Surrogate-model predictions

Calculations on a cubic Na(100)/hexagonal BaAgP(10-12) stack with estimated r2SCAN+rVV10 (remark: this method failed a lab check: work of separation) yield a work of separation of 0.64 J m⁻².
Calculations on a hexagonal NiSb(10-10)/rhombohedral CaCO3(10-11) stack with estimated r2SCAN+rVV10 (remark: this method failed a lab check: work of separation) yield a work of separation of 0.27 J m⁻².
Calculations on I4/m Nb5Te4(110) on Fm-3m BaF2(110) with estimated r2SCAN+rVV10 (remark: this method failed a lab check: work of separation) yield a work of separation of 0.4 J m⁻².
Calculations on a hexagonal Hf(10-10)/orthorhombic Ga(001) stack with estimated r2SCAN+rVV10 yield a work of separation of 3.15 J m⁻².
With estimated r2SCAN+rVV10, we obtain for Fd-3m NdPt2(111) on I4/mmm NbPd3(001) a work of separation of 3.72 J m⁻².
With estimated r2SCAN+rVV10, we obtain for a cubic YH2(111)/monoclinic AlNbO4(20-1) stack (remark: this method failed a lab check: work of separation) a work of separation of 0.63 J m⁻².
With estimated r2SCAN+rVV10, we obtain for a cubic LuS(100)/tetragonal MgSiAs2(001) stack (remark: this method failed a lab check: work of separation) a work of separation of 1.14 J m⁻².
Calculations on I41md NbAs(101) on Pmn21 WTe2(001) with estimated r2SCAN+rVV10 yield a work of separation of 0.84 J m⁻².
With estimated r2SCAN+rVV10, we obtain for an orthorhombic ZrPtGe(001)/trigonal La2O2S(0001) stack (remark: this method failed a lab check: work of separation) a work of separation of 1.82 J m⁻².
With estimated r2SCAN+rVV10, we obtain for I4/mmm Pt2Si(101) on R-3m KHoS2(0001) (remark: this method failed a lab check: work of separation) a work of separation of 0.52 J m⁻².
Calculations on P42/mnm MoO2(100) on I4/mcm Mo5Ge3(101) with estimated r2SCAN+rVV10 yield a work of separation of 2.44 J m⁻².
With estimated r2SCAN+rVV10, we obtain for the diamond-type C(001)–Tl(0001) interface (remark: this method failed its lab check) a work of separation of 1.15 J m⁻².
With estimated r2SCAN+rVV10, we obtain for F-43m GaAs(100) on P4/nmm BaHfN2(001) a work of separation of 1.3 J m⁻².
Calculations on a rhombohedral SrSn2As2(0001)/monoclinic As2Te3(001) stack with estimated r2SCAN+rVV10 (remark: this method failed a lab check: work of separation) yield a work of separation of 0.4 J m⁻².
With estimated r2SCAN+rVV10, we obtain for P63/mmc WSe2(0001) on F-43m AlP(100) a work of separation of 0.36 J m⁻².
With estimated r2SCAN+rVV10, we obtain for Pnma HfSi(110) on I4/mmm SrO2(001) (remark: this method failed a lab check: work of separation) a work of separation of 3.25 J m⁻².
With estimated r2SCAN+rVV10, we obtain for an orthorhombic Ir2Si(010)/tetragonal NbPd3(001) stack a work of separation of 5.1 J m⁻².
Calculations on a trigonal Sc2C(0001)/tetragonal TiAl(101) stack with estimated r2SCAN+rVV10 yield a work of separation of 3.05 J m⁻².
Calculations on a trigonal Co2AlSi2(11-20)/hexagonal Hf(0001) stack with estimated r2SCAN+rVV10 yield a work of separation of 4.19 J m⁻².
Calculations on a monoclinic Co2Al9(001)/orthorhombic RbO(001) stack with estimated r2SCAN+rVV10 (remark: this method failed a lab check: work of separation) yield a work of separation of 0.3 J m⁻².
With estimated r2SCAN+rVV10, we obtain for an orthorhombic ScAlO3(001)/cubic K3AuO(110) stack a work of separation of 0.77 J m⁻².
Calculations on an orthorhombic Ga(001)/tetragonal WSi2(001) stack with estimated r2SCAN+rVV10 yield a work of separation of 1.91 J m⁻².
Calculations on the Hf-terminated HfB2(0001)–La(001) interface with estimated r2SCAN+rVV10 (remark: this method has passed no lab check, and failed one on pairs that react) yield a work of separation of 2.6 J m⁻².
With estimated r2SCAN+rVV10, we obtain for a hexagonal SrAgP(10-14)/orthorhombic NaAlF4(010) stack a work of separation of 0.39 J m⁻².
Calculations on the Al-terminated Ti3AlC2(0001)–Hf(0001) interface with estimated r2SCAN+rVV10 (remark: this method has passed no lab check, and failed one on pairs that react) yield a work of separation of 3.63 J m⁻².
Calculations on a trigonal La2O3(0001)/trigonal Pr2O2Se(0001) stack with estimated r2SCAN+rVV10 yield a work of separation of 2.26 J m⁻².
Calculations on Fm-3m SrF2(110) on Pnnm InS(100) with estimated r2SCAN+rVV10 yield a work of separation of 0.47 J m⁻².
With estimated r2SCAN+rVV10, we obtain for a cubic Cu(110)/cubic LaPd3(100) stack a work of separation of 3.43 J m⁻².
Calculations on a cubic Cu(100)/rhombohedral Zr3O(0001) stack with estimated r2SCAN+rVV10 yield a work of separation of 3.76 J m⁻².
With estimated r2SCAN+rVV10, we obtain for Fm-3m Ca(100) on Fm-3m NaBr(100) (remark: this method failed a lab check: work of separation) a work of separation of 0.23 J m⁻².
Calculations on a hexagonal La(0001)/hexagonal Ti3AlC2(0001) stack with estimated r2SCAN+rVV10 yield a work of separation of 2.69 J m⁻².
Calculations on the CeO2(110)–Ir(111) interface with estimated r2SCAN+rVV10 (remark: this method failed a lab check: a work of adhesion's change between two substrates) yield a work of separation of 1.45 J m⁻².